Predictions of a model fitted to DFT.

- C$_{10}$F$_{15}$Br in No. 2: ML-r2SCAN+rVV10 hole mass 9.9 m_e
- Ba$_{2}$VZnNi$_{3}$O$_{8}$ in No. 15: ML-r2SCAN+U hole mass 10.3 m_e
- CoSb2O4 in P42/mbc: ML-r2SCAN+U hole mass 6.0 m_e
- GaTiO(PO$_{4}$) in No. 33: ML-r²SCAN hole mass 3.8 m_e
- Sr$_{2}$PuThN$_{4}$ in No. 10: ML-r²SCAN hole mass 0.93 m_e
- Pb$_{6}$In$_{10}$S$_{21}$ in No. 12: ML-r²SCAN hole mass 1.17 m_e
- Lu7ScTa8O32 in C2: ML-r²SCAN hole mass 4.4 m_e
- CaMgCuH$_{5}$ in No. 40: ML-r²SCAN hole mass 0.83 m_e
- C$_{9}$H$_{18}$N$_{2}$O$_{3}$S in No. 4: ML-r2SCAN+rVV10 hole mass 10.3 m_e
- K$_{3}$CrF$_{6}$ in No. 33: ML-HSE hole mass 48 m_e
- SiSb2AsS8 in P2: ML-r2SCAN+rVV10 hole mass 1.78 m_e
- RbHgScF$_{6}$ in No. 149: ML-r²SCAN hole mass 16.8 m_e